* BVO4 (space group #82), (103) facet, from the bulk band edges: ML-r2SCAN meta-GGA electron affinity 6.1 eV
* Ti2Y2CaO8 (space group #14), (010) facet, from the bulk band edges: ML-HSE06 hybrid DFT electron affinity 2.4 eV
* ScMg2SrB3O9 (space group #2), (010) facet, from the bulk band edges: ML-HSE06 hybrid DFT electron affinity 0.8 eV
* MgPdF6 (space group R-3), (01-12) surface, from the bulk band edges: ML-HSE06 hybrid DFT electron affinity 7.0 eV
* Mg4RbSb2As (space group #160), (01-12) facet, from the bulk band edges: ML-r2SCAN+rVV10 electron affinity 2.7 eV
* Cr5InS8 (space group #216), (100) facet, from the bulk band edges: ML-r2SCAN meta-GGA electron affinity 4.9 eV
* Cd4V4S7O23 (space group #215), (100) facet, from the bulk band edges: ML-r2SCAN meta-GGA electron affinity 3.9 eV
* MnSrTeO6 (space group #149), (11-22) facet, from the bulk band edges: ML-HSE06 hybrid DFT electron affinity 3.9 eV
* MgSiN2 (space group #122), (110) facet, from the bulk band edges: ML-HSE06 hybrid DFT electron affinity 1.7 eV
* Ga6Sr5S14 (space group #14), (010) facet, from the bulk band edges: ML-HSE06 hybrid DFT electron affinity 2.4 eV
* Na14Ba7SeO15 (space group #225), (311) facet, from the bulk band edges: ML-r2SCAN meta-GGA electron affinity 0.8 eV
* Ag2BiGaO4 (space group P-3m1), (11-20) surface, from the bulk band edges: ML-r2SCAN meta-GGA electron affinity 3.9 eV
* Sr4In3GeRh3S11 (space group P-1), (1-10) surface, from the bulk band edges: ML-r2SCAN meta-GGA electron affinity 3.5 eV
* BaInSe4 (space group C2/m), (001) surface, from the bulk band edges: ML-r2SCAN+rVV10 electron affinity 4.1 eV
* CaSr2As2O8 (space group R-3m), (0001) surface, from the bulk band edges: ML-HSE06 hybrid DFT electron affinity -0.4 eV
* CdGeAsP (space group #24), (011) facet, from the bulk band edges: ML-HSE06 hybrid DFT electron affinity 3.8 eV
* ZnAgAsSe4 (space group #33), (010) facet, from the bulk band edges: ML-HSE06 hybrid DFT electron affinity 4.6 eV
* W2MgO7 (space group #14), (100) facet, from the bulk band edges: ML-r2SCAN meta-GGA electron affinity 5.0 eV
* InAs3O9 (space group R-3m), (11-20) surface, from the bulk band edges: ML-r2SCAN meta-GGA electron affinity 6.8 eV
* V2Te9 (space group #15), (11-1) facet, from the bulk band edges: ML-r2SCAN+rVV10 electron affinity 4.4 eV
* InPS3 (space group #12), (20-1) facet, from the bulk band edges: ML-HSE06 hybrid DFT electron affinity 4.3 eV
* Dy3AlO6 (space group Cmc21), (110) surface, from the bulk band edges: ML-HSE06 hybrid DFT (remark: 4f levels left out) electron affinity 0.2 eV
* CaCdS2 (space group Amm2), (001) surface, from the bulk band edges: ML-HSE06 hybrid DFT electron affinity 3.6 eV
* VBr2 (space group #164), (10-13) facet, from the bulk band edges: ML-HSE06 hybrid DFT electron affinity 2.6 eV
* ZnCdSe2 (space group #115), (001) facet, from the bulk band edges: ML-r2SCAN+rVV10 electron affinity 4.3 eV
* BiYSrTe4 (space group #10), (111) facet, from the bulk band edges: ML-HSE06 hybrid DFT electron affinity 3.7 eV
* CuHf2O10P2 (space group #14), (100) facet, from the bulk band edges: ML-r2SCAN meta-GGA electron affinity 5.5 eV
* Fe2Ca5Si3O14 (space group #15), (10-1) facet, from the bulk band edges: ML-HSE06 hybrid DFT electron affinity 2.8 eV
* C4H16Ga2MnN4S4 (space group C2/c), (001) surface, from the bulk band edges: ML-r2SCAN+rVV10 electron affinity 2.6 eV
* ScLaO3 (space group #62), (010) facet, from the bulk band edges: ML-r2SCAN meta-GGA electron affinity -0.2 eV
* Sr2BN2Cl (space group #62), (210) facet, from the bulk band edges: ML-HSE06 hybrid DFT electron affinity 0.6 eV
* Hf6CaBa2O6N6 (space group #148), (0001) facet, from the bulk band edges: ML-HSE06 hybrid DFT electron affinity -0.1 eV